Machine-learning estimates, not calculations

We ran ML-predicted r²SCAN+rVV10 on the Ag (111)–Mo-terminated MoB₂ (0001) interface (remark: this method has passed no lab check, and failed one on pairs that react) and found that its work of separation is 3.04 J/m².
We ran ML-predicted r²SCAN+rVV10 on a trigonal HfTe₂ (0001)/cubic YPt₃ (100) stack and found that its work of separation is 1.36 J/m².
We ran ML-predicted r²SCAN+rVV10 on a monoclinic TaSb₂ (10-1)/trigonal Ge₂Sb₂Te₅ (0001) stack (remark: this method failed a lab check: work of separation) and found that its work of separation is 0.33 J/m².
When a cubic V (110)/monoclinic HfO₂ (10-1) stack is calculated with ML-predicted r²SCAN+rVV10 (remark: this method failed a lab check: work of separation), the work of separation is 2.53 J/m².
When an orthorhombic NiGe (001)/hexagonal NbN (10-10) stack is calculated with ML-predicted r²SCAN+rVV10, the work of separation is 1.87 J/m².
We ran ML-predicted r²SCAN+rVV10 on a cubic HoRh (110)/hexagonal NbSi₂ (0001) stack and found that its work of separation is 3.35 J/m².
We ran ML-predicted r²SCAN+rVV10 on a tetragonal Mo₅Si₃ (110)/cubic BaSnO₃ (110) stack (remark: this method failed a lab check: work of separation) and found that its work of separation is 2.66 J/m².
We ran ML-predicted r²SCAN+rVV10 on a hexagonal YCu₅ (0001)/SiO₂ (101) (I-42d) stack (remark: this method failed a lab check: work of separation) and found that its work of separation is 2.55 J/m².
We ran ML-predicted r²SCAN+rVV10 on Pbcn FeAl3Si2(100) on Pa-3 RuTe2(100) (remark: this method failed a lab check: work of separation) and found that its work of separation is 1.4 J/m².
We ran ML-predicted r²SCAN+rVV10 on a cubic SrHg (100)/cubic RuTe₂ (100) stack (remark: this method failed a lab check: work of separation) and found that its work of separation is 1.5 J/m².
When Im-3m Fe(110) on P4132 Mo3Al2C(110) is calculated with ML-predicted r²SCAN+rVV10, the work of separation is 4.08 J/m².
We ran ML-predicted r²SCAN+rVV10 on Fd-3m C(111) on R-3m RbLuS2(10-14) and found that its work of separation is 1.46 J/m².
We ran ML-predicted r²SCAN+rVV10 on a cubic Pd (100)/trigonal NiTe₂ (0001) stack and found that its work of separation is 2.42 J/m².
We ran ML-predicted r²SCAN+rVV10 on a hexagonal NbAu₂ (11-20)/tetragonal TaNi₂ (112) stack and found that its work of separation is 3.87 J/m².
We ran ML-predicted r²SCAN+rVV10 on a cubic MgAu (111)/cubic HfN (100) stack and found that its work of separation is 1.72 J/m².
We ran ML-predicted r²SCAN+rVV10 on a monoclinic Ni₃Sn₄ (20-1)/orthorhombic Cu₃Al (100) stack and found that its work of separation is 2.28 J/m².
We ran ML-predicted r²SCAN+rVV10 on a cubic Th (110)/orthorhombic GeSe (100) stack (remark: this method failed a lab check: work of separation) and found that its work of separation is 2.48 J/m².
We ran ML-predicted r²SCAN+rVV10 on a cubic YH₂ (111)/rhombohedral RbSmS₂ (0001) stack (remark: this method failed a lab check: work of separation) and found that its work of separation is 0.14 J/m².
We ran ML-predicted r²SCAN+rVV10 on a trigonal Ag₂F (01-11)/cubic Pt (100) stack and found that its work of separation is 2.26 J/m².
We ran ML-predicted r²SCAN+rVV10 on a hexagonal ThNi₂ (10-10)/cubic ZrW₂ (110) stack and found that its work of separation is 5.34 J/m².
We ran ML-predicted r²SCAN+rVV10 on a cubic NbC (100)/cubic YSe (100) stack and found that its work of separation is 1.33 J/m².
We ran ML-predicted r²SCAN+rVV10 on a cubic GaSb (110)/orthorhombic Sr₂GeSe₄ (100) stack and found that its work of separation is 0.44 J/m².
We ran ML-predicted r²SCAN+rVV10 on an orthorhombic AuSn₄ (010)/cubic NaI (110) stack (remark: this method failed a lab check: work of separation) and found that its work of separation is 0.29 J/m².
When Pm-3m FeCo(110) on Im-3m Nb(111) is calculated with ML-predicted r²SCAN+rVV10, the work of separation is 4.28 J/m².
When a tetragonal FePt (001)/orthorhombic ZrSi₂ (010) stack is calculated with ML-predicted r²SCAN+rVV10, the work of separation is 5.07 J/m².
We ran ML-predicted r²SCAN+rVV10 on a cubic Nb (110)/W (100) (Im-3m) stack and found that its work of separation is 5.31 J/m².
We ran ML-predicted r²SCAN+rVV10 on a hexagonal HfB₂ (10-11)/cubic ZnSe₂ (110) stack (remark: this method failed a lab check: work of separation) and found that its work of separation is 2.11 J/m².
When Al(001) on MoO2(−101) (tugarinovite structure) is calculated with ML-predicted r²SCAN+rVV10 (remark: this method has passed no lab check, and failed one on pairs that react), the work of separation is 2.77 J/m².
When a cubic Cu₃TaS₄ (100)/tetragonal SrWO₄ (001) stack is calculated with ML-predicted r²SCAN+rVV10, the work of separation is 0.81 J/m².
We ran ML-predicted r²SCAN+rVV10 on a cubic ScRh₃ (100)/trigonal Ti₂O (0001) stack and found that its work of separation is 6.41 J/m².
We ran ML-predicted r²SCAN+rVV10 on a cubic Cu (111)/cubic Co₂MnGa (100) stack and found that its work of separation is 3.55 J/m².
When a hexagonal Pt₂B (0001)/cubic Ni (110) stack is calculated with ML-predicted r²SCAN+rVV10, the work of separation is 3.99 J/m².